ML-r2SCAN+rVV10 gives P63mc CdS(10-10) on Fd-3m TiW(100) [bcc (100)] a closest atomic contact across the interface of 2.4 Å.

ML-r2SCAN+rVV10 predicts that I4/mmm In(110) on R3m Sb2TeSe2(0001) has a closest atomic contact across the interface of 3.3 Å.